Surrogate-model predictions

Within ML-HSE06, As on Si's site next to S on C's site in 4H-SiC (P63mc) is found to have a binding energy E_b for E_F at the CBM (energy cost of separating the pair) of 1.05 eV.
The Al vacancy complexed with Al-site Na (V(Al)–Na(Al)) in aluminum nitride was studied in ML-HSE06 (remark: shallow levels aren't counted), where its transition level ε(-1/-2) measured from the VBM equals 2.46 eV.
Cd on Al's site next to interstitial H in θ-Al2O3 (C2/m) was studied in ML-predicted HSE06, where its binding energy E_b for Cd(Al)^{0} + H(i)^{+1} -> (Cd(Al)–H(i))^{+1} (energy cost of separating the pair) equals 0.36 eV.
Within ML-predicted r2SCAN, Si-vacancy-assisted migration of Si-site Ru in fluorite-type nickel disilicide is found to have a migration barrier of 2.17 eV.
Within ML-estimated HSE06, Sn-site W complexed with Sn-site Sb (W(Sn)–Sb(Sn)) in rutile tin dioxide (remark: shallow levels aren't counted) is found to have a transition level ε(+3/+2) measured down from the CBM of 0.94 eV.
Within surrogate HSE06, a N interstitial complexed with a Fe interstitial (N(i)–Fe(i)) in ordered Hf0.5Zr0.5O2 (Pc, #7) (ordered mixed crystal) is found to have a binding energy E_b for Fe(i)^{-2} + N(i)^{-1} -> (Fe(i)–N(i))^{-3} (energy cost of separating the pair) of 0.39 eV.
Within surrogate HSE06, Re migration by the vacancy mechanism in Si (Fd-3m) (diamond-cubic, on Si's site, paired with a vacancy of Si, charge -1) is found to have a migration barrier of 2.23 eV.
Within ML-HSE06, a H interstitial complexed with In-site Sb (H(i)–Sb(In)) in indium phosphide is found to have a binding energy E_b for Sb(In)^{+1} + H(i)^{+1} + e⁻ -> (Sb(In)–H(i))^{+1} (energy cost of separating the pair) of 0.86 eV.
Br on P's site next to interstitial H in zinc-blende GaP (F-43m) was studied in surrogate HSE06, where its binding energy E_b for E_F at midgap (energy cost of separating the pair) equals 1.2 eV.
A K interstitial complexed with Si-site Ca (K(i)–Ca(Si)) in β-silicon nitride (P6_3/m, #176) was studied in ML-HSE06, where its binding energy E_b for Ca(Si)^{-1} + K(i)^{+1} -> (Ca(Si)–K(i))^{0} (energy cost of separating the pair) equals 1.25 eV.
Within ML-estimated HSE06, a F interstitial complexed with Sr-site Zn (F(i)–Zn(Sr)) in tetragonal strontium titanate (I4/mcm, #140) is found to have a binding energy E_b for neutral pair from neutral constituents (energy cost of separating the pair) of 0.31 eV.
Within ML-HSE06, Hf-site K complexed with O-site C (K(Hf)–C(O)) in monoclinic hafnium oxide (remark: shallow levels aren't counted) is found to have a transition level ε(0/-2) measured from the VBM of 3.64 eV.
Nb diffusing interstitially in zinc selenide (q = +3) was studied in ML-estimated r2SCAN, where its migration barrier equals 1.42 eV.
In-site La complexed with O-site F (La(In)–F(O)) in IGZO (P2/m, #10) (ordered mixed crystal) was studied in surrogate HSE06, where its binding energy E_b for F(O)^{+1} + La(In)^{0} -> (F(O)–La(In))^{+1} (energy cost of separating the pair) equals 0.18 eV.
Ga-site Re complexed with Ga-site Mn (Re(Ga)–Mn(Ga)) in gallium nitride was studied in estimated HSE06 (remark: shallow levels aren't counted), where its transition level ε(+1/0) measured from the VBM equals 1.9 eV.
Within ML-predicted HSE06, a Cu interstitial complexed with In-site Hf (Cu(i)–Hf(In)) in bixbyite indium oxide is found to have a binding energy E_b for neutral pair from neutral constituents (energy cost of separating the pair) of -0.25 eV.
Within ML-predicted HSE06, Se on As's site next to Ti on Ga's site in zinc-blende GaAs (F-43m) is found to have a binding energy E_b for neutral pair from neutral constituents (energy cost of separating the pair) of 0.18 eV.
Within surrogate HSE06, a Li interstitial complexed with substitutional O (Li(i)–O(C)) in diamond (carbon) is found to have a binding energy E_b for E_F at midgap (energy cost of separating the pair) of 2.61 eV.
H migration by the interstitial mechanism in SiO2 (P3221) (α-quartz, charge +1) was studied in estimated HSE06, where its migration barrier equals 0.44 eV.
Within surrogate HSE06, the Zr vacancy complexed with O-site N (V(Zr)–N(O)) in monoclinic zirconia (remark: shallow levels aren't counted) is found to have a transition level ε(-3/-5) measured from the VBM of 3.14 eV.
Be diffusing interstitially in zinc-blende ZnS (q = +2) was studied in ML-predicted r2SCAN, where its migration barrier equals 0.81 eV.
A N interstitial complexed with La-site Ti (N(i)–Ti(La)) in hexagonal lanthanum oxide was studied in ML-estimated HSE06, where its binding energy E_b for neutral pair from neutral constituents (energy cost of separating the pair) equals 2.06 eV.
A Fe interstitial complexed with the B vacancy (Fe(i)–V(B)) in h-boron nitride (P6_3/mmc, #194) was studied in ML-predicted HSE06, where its binding energy E_b for neutral pair from neutral constituents (energy cost of separating the pair) equals 6.6 eV.
Si-site Ni complexed with O-site I (Ni(Si)–I(O)) in disilicon dinitride oxide (Cmc2_1, #36) was studied in estimated HSE06, where its binding energy E_b for I(O)^{+2} + Ni(Si)^{0} -> (I(O)–Ni(Si))^{+2} (energy cost of separating the pair) equals 2.84 eV.
Within ML-predicted HSE06, a H interstitial complexed with La-site Y (H(i)–Y(La)) in rhombohedral lanthanum aluminate (R-3c, #167) is found to have a binding energy E_b for Y(La)^{0} + H(i)^{+1} -> (Y(La)–H(i))^{+1} (energy cost of separating the pair) of 0.15 eV.
A H interstitial complexed with Ga-site Mo (H(i)–Mo(Ga)) in β-gallium oxide was studied in ML-HSE06, where its binding energy E_b for neutral pair from neutral constituents (energy cost of separating the pair) equals 0.1 eV.
A Cl interstitial complexed with O-site N (Cl(i)–N(O)) in zircon-type hafnium silicate was studied in ML-estimated HSE06, where its binding energy E_b for E_F at midgap (energy cost of separating the pair) equals 1.62 eV.
Within ML-predicted HSE06, Ti-site La complexed with Ti-site Ga (La(Ti)–Ga(Ti)) in anatase titanium dioxide (I4_1/amd, #141) is found to have a binding energy E_b for Ga(Ti)^{0} + La(Ti)^{+1} -> (Ga(Ti)–La(Ti))^{+1} (energy cost of separating the pair) of 0.74 eV.
Within ML-predicted HSE06, Mo-site Sn complexed with S-site O (Sn(Mo)–O(S)) in molybdenite (molybdenum disulfide) (P6_3/mmc, #194) is found to have a binding energy E_b for O(S)^{0} + Sn(Mo)^{-1} -> (O(S)–Sn(Mo))^{-1} (energy cost of separating the pair) of 0.29 eV.